Values estimated by a neural network for real and hypothetical materials (not simulated directly)

We ran ML-r²SCAN+rVV10 on Fm-3m Cs2TeBr6(100) on I4mm BaSrTi2O6(110) [perovskite (100)] (remark: this method failed a lab check) and found that its work of separation W$_{sep}$ is 0.36 J m-2.
We ran ML-r²SCAN+rVV10 on Fm-3m ZrC(100) on P63/mmc MoSe2(0001) (remark: this method failed a lab check) and found that its work of separation W$_{sep}$ is 0.57 J m-2.
When the Sn$_2$S$_3$(001) (Pnma)/NdCd(100) (Pm-3m) interface is calculated with ML-r²SCAN+rVV10 (remark: this method failed a lab check), the work of separation W$_{sep}$ is 3.14 J m-2.
We ran ML-r²SCAN+rVV10 on Fm-3m CrN(100) on R-3m RbLaO2(10-14) (remark: this method failed a lab check) and found that its work of separation W$_{sep}$ is 1.03 J m-2.
We ran ML-r²SCAN+rVV10 on the TlAsS$_2$(001) (P2$_1$/c)/Y$_2$SiO$_5$(10-1) (C2/c) interface (remark: this method failed a lab check) and found that its work of separation W$_{sep}$ is 0.54 J m-2.
We ran ML-r²SCAN+rVV10 on the W(111) (Im-3m)/ScS(100) (Fm-3m) interface (remark: this method failed a lab check) and found that its work of separation W$_{sep}$ is 2.43 J m-2.
When the InSe(0001) (P6$_3$/mmc)/NbP(101) (I4$_1$md) interface is calculated with ML-r²SCAN+rVV10 (remark: this method failed a lab check), the work of separation W$_{sep}$ is 0.83 J m-2.
We ran ML-r²SCAN+rVV10 on the SrGd$_2$O$_4$(100) (Pnma)/Cs$_2$TeCl$_6$(100) (Fm-3m) interface (remark: this method failed a lab check) and found that its work of separation W$_{sep}$ is 0.35 J m-2.
When the Pt$_2$Te$_3$(0001) (R-3m)/SrCaSi(100) (Pnma) interface is calculated with ML-r²SCAN+rVV10 (remark: this method failed a lab check), the work of separation W$_{sep}$ is 0.81 J m-2.
When the Au(110) (Fm-3m)/TiN(100) (Fm-3m) interface is calculated with ML-r²SCAN+rVV10 (remark: this method failed a lab check), the work of separation W$_{sep}$ is 1.66 J m-2.
We ran ML-r²SCAN+rVV10 on the Zn(0001) (P6$_3$/mmc)/CdGeAs$_2$(100) (I-42d) interface (remark: this method failed a lab check) and found that its work of separation W$_{sep}$ is 0.85 J m-2.
We ran ML-r²SCAN+rVV10 on C2/m NiPS3(001) on P63/mmc NiSb(10-11) (remark: this method failed a lab check) and found that its work of separation W$_{sep}$ is 0.85 J m-2.